ML estimates for known or invented materials (not simulated directly).

Formula, Functional, Remark, Material density [g/cc]
"amorphous W-Ni-Al (31 at.% Ni and 19 at.% Al, balance W)", ML-r²SCAN, a learned potential made the glass, 13.70